Machine-learning estimates, not calculations

monoclinic HfO2, phosphorus replacing a hafnium atom beside an In_Hf substitution by surrogate HSE06 → binding energy (positive if they attract) (In_Hf(0) + P_Hf(+1) → In_Hf–P_Hf(+1)) 0.57 eV
SiC (P63mc), I_Si with a neighbouring V_Si [-2], 4H by ML-estimated HSE06 → long-range migration barrier 4.06 eV